Rough figures, taken from calculations and perturbed at random.

[approximate r2SCAN (VASP, relaxed, k points: 4)] The segregation energy ΔE_seg vs. bulk for Ga for Si in plane 3 (site 1, with 4 Si as neighbours) at a contact of amorphous Ti0.50Si0.50 on Si, sample 2 is about -0.9 eV.
In approximate HSE06+SOC, the valence band step from In0.125Al0.25Ga0.625N to In0.25Al0.75N associated with the interface of Al0.75In0.25N with In0.125Al0.25Ga0.625N grown on GaN(0001) (remark: this method failed a lab check: barrier for holes) is about -0.32 eV.
Our approximate r2SCAN (VASP, relaxed) estimate of the electron Schottky barrier shift ΔφBn for the B-on-Ge defect in atomic layer 4 (site 4, next to 1 Ge and 3 Si atoms) of the Si0.5Ge0.5/amorphous Ti0.33(Si,Ge)0.67 junction, sample 2 is about 0.53 eV.
We consider B on Si's site next to B on Si's site in alpha-quartz SiO2 (P3221) (remark: the host may rearrange around B_Si–B_Si(0)), for which the approximate r²SCAN (-/0) acceptor level above the valence band is about 2.06 eV.
The highest transition-state energy among solute hops for sulfur-vacancy-assisted migration of sulfur-site oxygen in bulk 2H-molybdenum disulfide (q = 0) (remark: At the highest saddle the closed shell isn't the lowest electronic state; If the spin changes on the way, to 2 unpaired electrons, the barrier in r2SCAN could be as low as 2.74 eV; If the spin changes on the way, to 2 unpaired electrons, the barrier in HSE06 could be as low as 2.54 eV), according to approximate HSE06, is 2.79 eV.
For the boron dopant replacing silicon at film site 5, next to 5 Ti and 3 Si atoms, in sample 1 of an amorphous Ti0.50Si0.50 contact to silicon, we find the approximate r2SCAN (VASP, relaxed) segregation energy ΔE_seg vs. bulk to be about -0.48 eV.
Going by approximate r²SCAN, the unrelaxed work of separation for a-HfSiO4 covered by beryllium (remark: a learned potential made the glass) should be 1.83 J m-2.
If approximate r2SCAN+rVV10 with HSE06 band edges is used for a silicon nitride (0001) (P6_3/m)/silver copper sulfide (001) (Cmcm) junction, the resulting conduction band step from AgCuS to Si3N4 is about 4.2 eV.
For the E(solute at interface) − E(solute in bulk Si0.5Ge0.5) of In incorporated on Ge or Si sites at the boundary between the Si0.5Ge0.5 layer and the underlying Si(111) (1.95×10¹⁴ per cm²) (remark: the alloy is an ordered stand-in), approximate r²SCAN yields 0.1 eV.
